Neural-network predictions for real and hypothetical materials.

crystal & method & grain boundary segregation free energy [eV] \\
\hline
bismuth in molybdenum at 500 K & ML-DFT (r2SCAN) & -1.65 \\